According to ML-r2SCAN+rVV10, Sr3Nb2Te13Mo10 (P63/m, No. 176) has a formation energy of -0.63 eV/atom.
According to ML-DFT-r2SCAN, Ta9Si3As8C6 (P-4) has a formation energy of -0.43 eV/atom.